Estimated by a model fitted to DFT

estimated HSE06 hybrid DFT gives the rhenium-aluminum pair (Re(Al)–Alᵢ) in aluminium nitride (remark: shallow levels aren't counted) a (0/−) charge transition level above the VBM of 4.98 eV.
ML-HSE06 hybrid DFT gives the hafnium-carbon pair (Hf(Si)–Cᵢ) in α-quartz silicon dioxide (remark: shallow levels aren't counted) a (+/0) charge transition level above the VBM of 3.35 eV.
ML-HSE06 hybrid DFT gives the lanthanum-zirconium pair (LaB–ZrB) in cubic boron nitride (remark: shallow levels aren't counted) a (+/0) charge transition level above the VBM of 4.51 eV.
ML-estimated HSE06 hybrid DFT gives the carbon-titanium pair (CGa–TiGa) in monoclinic gallia (remark: shallow levels aren't counted) a (2+/+) charge transition level above the VBM of 3.28 eV.